Machine-learning estimates for real and hypothetical materials (not simulated directly):

* non-crystalline Cr66Si29H5 (ρ = 2.041 g/cm³): ML-r²SCAN+rVV10 (remark: a learned potential made the glass) E 150 GPa
* RuRh2In4 in I4/mmm: ML-DFT (r2SCAN) (remark: without LO-TO splitting) ω_max(Γ) 230 cm^-1
* C7H4O3Se in P21/c: ML-r²SCAN+rVV10 electron effective mass m* 3 m_0
* ScSn2 on ZnO(0001): ML-r²SCAN with HSE06 band edges (remark: this method failed a lab check) Schottky barrier to the conduction band -0.6 eV
* non-crystalline 49.3Al2O3–40.3SiO2–10.4SrO (mol%): ML-hybrid DFT (HSE06) (remark: a learned potential made the glass) estimated energy gap including band tails 5.4 eV
* LaZn8AgPd in P63/mmc: ML-DFT (r2SCAN) formation energy from the elements -0.3 eV/atom
* GaMo2Se4S in R3m: ML-r²SCAN+rVV10 average linear thermal expansivity at T = 300 K 8 ppm/K
* non-crystalline 51ZrO2–44.8TiO2–4.2Nb2O5 (mol%): ML-r²SCAN with HSE06's shift (remark: a learned potential made the glass; this method failed a lab check) estimated optical band gap Eg from the Tauc plot 4.2 eV